Learned estimates of DFT results for materials that may not exist

## Ti(SO4)2 (space group R3), N on O's site, in the growth that favours it most
ML-r2SCAN with HSE06 band edges results
remark: further charges may be stable
formation energy with Fermi level in mid gap: 3.6 eV

## trigonal AgScP2S6 (space group P-31c), nitrogen-for-sulfur substitution (NS), in the growth environment that most promotes this defect
ML-r2SCAN+rVV10 with HSE06 band edges results
remark: further charges may be stable
formation energy with Fermi level in mid gap: 1.4 eV